README: all listed values are machine-learned estimates of what the stated method would give and should not be cited as calculations or measurements. Some random noise has been added.

Result for one Ti atom in an interstitial position at the buried interface of Rh2Si-covered Si(111) (remark: an idealized interface), ML-estimated r2SCAN level, dopant segregation energy: -2.8 eV.
Modelling interstitial H at the SiGe(001) face beneath a layer of amorphous Hf0.7Al0.3O1.59N0.18 (remark: an idealized interface; a learned potential made the glass) with ML-estimated r2SCAN, one finds that the segregation energy (dopant energy at the best interface site minus that inside the semiconductor) is -1.40 eV.
Using ML-estimated r2SCAN, we find that the bulk-to-interface segregation energy for the Ti2AlN/Si(001) heterointerface hosting the Ni interstitial (remark: an idealized interface) is -1.28 eV.
The dopant segregation energy (positive if the dopant prefers the semiconductor interior to every interface site) obtained with ML-estimated r2SCAN for the S-on-Si substitution at the plane of contact between Li (bcc) and Si(001) (remark: an idealized interface) is -4.50 eV.
The ML-estimated r2SCAN prediction for the segregation energy per dopant atom of one S atom in place of a host Si atom at the interface that Si(001) forms with amorphous Ho2Si2O7 (remark: an idealized interface; a learned potential made the glass) is about -1.30 eV.
The ML-estimated r2SCAN value of the segregation energy for one Al atom in an interstitial position at the Eu/Ge(001) interface (remark: an idealized interface) is -3.5 eV.
The value we adopt for the ML-estimated r2SCAN bulk-to-interface transfer energy (dopant energy at the best interface site minus that in the semiconductor) of N at an interstitial site where Ni3Sn4 meets Si(111) (remark: an idealized interface) is about -1.58 eV.
Within the ML-estimated r2SCAN approximation, the segregation energy per atom (most stable interface position minus a position inside the semiconductor) for the Co_i defect in the interfacial region of La/Ge(110) (remark: an idealized interface) takes the value about -2.07 eV.
